Rough figures, taken from calculations and perturbed at random

[approximate HSE06] CaF2, Co interstitial [+1], fluorite-type, unpaired electrons: 2: migration barrier (in all three dimensions) = 2.03 eV